Compound  Space group  Method  Result
monoclinic AuPCl  Cc  ML-r²SCAN+rVV10  effective electron mass in the c direction 0.28 m_e
tetragonal MgIn5Ag2  I4/mmm  ML-DFT (r2SCAN)  ε″(633 nm) 18
monoclinic V8NiZn2  C2/m  ML-DFT (r2SCAN)  interband ε_2 at 1.25 eV 44
tetragonal YIn4Ge6  I-42m  ML-DFT (r2SCAN)  elastic stiffness constant C44 16 GPa
MoPt  Cmmm  ML-DFT (r2SCAN)  E 369 GPa
orthorhombic YMoO2  Pnma  ML-DFT (r2SCAN)  elastic stiffness constant C12 99 GPa
tetragonal CeNbO4  I41/amd  ML-r²SCAN+U  E(lowest non-FM order) − E(FM) 0 meV per magnetic atom
tetragonal CoAgGa2  P4/mmm  ML-DFT (r2SCAN)  average interband ε₂ between 800 and 2500 nm 26